Surrogate-model predictions for materials that may not exist (not calculations)

At the ML-r²SCAN level, ordered Y5Si0.75Ge0.25Pd2 (R-3, No. 148) shows a plasma energy of 1.34 eV.

According to ML-r²SCAN, PdHf (Pnma, No. 62) has a plasma energy of 3.13 eV.

At the ML-r2SCAN+rVV10 level, CuZn2Sr4Na6P6 (P63/mmc, No. 194) shows a plasma energy of 1.50 eV.

According to ML-r²SCAN, Zn6Al (P4/nbm) has a plasma energy of 7.82 eV.